Li6GeO4Br2 [F-43m] was studied in ML-r²SCAN, where its hole effective mass equals 10.1 m0. Within ML-r²SCAN, K3YbV2O8 [No. 7] is found to have a hole effective mass of 19.9 m0. Within ML-r2SCAN+rVV10, C8H10As8O4Pb2 [No. 15] is found to have a hole effective mass of 1.32 m0. Within ML-r²SCAN, LiSc2TaN4 [Fmm2] is found to have a hole effective mass of 0.70 m0. Na2MnCo2S6 [No. 12] was studied in ML-r²SCAN, where its hole effective mass equals 2.09 m0. Within ML-r2SCAN+rVV10, CsNa3Sr2GeBr10 [No. 166] is found to have a hole effective mass of 5.0 m0. Tl2Au4S3 [No. 59] was studied in ML-r2SCAN+rVV10, where its hole effective mass equals 0.69 m0. Ba3TiSn2O9 [P-3m1] was studied in ML-r²SCAN, where its hole effective mass equals 2.10 m0. K2MnTiS4 [No. 60] was studied in ML-r²SCAN, where its hole effective mass equals 6.5 m0. Tl2SnI6 [No. 87] was studied in ML-r2SCAN+rVV10, where its hole effective mass equals 0.97 m0. GaVO3 [P2] was studied in ML-r2SCAN+U, where its hole effective mass equals 6.6 m0. InSiBO5 [No. 102] was studied in ML-r2SCAN+rVV10, averaged at 300 K, where its average hole effective mass equals 2.49 m0.